Machine-learning estimates, not calculations

When B on C's site next to interstitial K in 4H-SiC (P63mc) is calculated with ML-estimated HSE06 (remark: shallow levels aren't counted), the E(+1/0) − E_VBM is 0.26 eV.

We ran ML-HSE06 on the Hf_Sc-Fe_i pair in bixbyite Sc2O3 and found that its binding energy of the +1 complex is 0.22 eV.

When Ba on Hf's site next to O on Hf's site in monoclinic HfO2 is calculated with ML-estimated HSE06, the binding energy associated with Ba_Hf(0) + O_Hf(+1) → Ba_Hf–O_Hf(+1) is 1.98 eV.

When F on P's site next to Mo on In's site in ZB InP is calculated with estimated HSE06 (remark: shallow levels aren't counted), the ε(+1/0) above the valence band maximum is 1.17 eV.

When the Ag_Si-Cr_i pair in β-Si3N4 is calculated with surrogate HSE06 (remark: shallow levels aren't counted), the ε(+2/+1) above the valence band maximum is 0.56 eV.

When a Mn atom occupying an Al site paired with Zr at an Al site in zinc-blende AlAs (F-43m) is calculated with estimated HSE06 (remark: shallow levels aren't counted), the ε(0/-1) measured down from the conduction band edge is 0.12 eV.

We ran estimated r2SCAN on interstitially diffusing H carrying total charge +1 in BAs (F-43m) (zinc-blende) and found that its energy barrier for diffusion (excluding formation) is 0.64 eV.

When F on Si's site next to interstitial Cl in Si-I is calculated with surrogate HSE06 (remark: shallow levels aren't counted), the charge transition level (+1/0) below the conduction band minimum is 0.76 eV.

We ran ML-predicted r2SCAN on interstitially diffusing Zn [+2] in ZrO2 (monoclinic) and found that its migration enthalpy is 2.22 eV.

We ran estimated HSE06 on an aluminum atom occupying a gallium site next to fluorine replacing an antimony atom in zinc-blende GaSb (F-43m) (remark: shallow levels aren't counted) and found that its thermodynamic charge transition level (0/-2) from the valence band is 0.66 eV.

We ran ML-predicted HSE06 on a Sn atom occupying an Al site paired with an extra, interstitial H atom in θ-Al2O3 (C2/m) (remark: shallow levels aren't counted) and found that its ε(0/-2) referenced to the valence band edge is 5.95 eV.

We ran ML-estimated HSE06 on As on O's site next to Y on Ge's site in α-quartz GeO2 (P3121) (remark: shallow levels aren't counted) and found that its energy of the +3/+2 transition above the valence band top is 1.31 eV.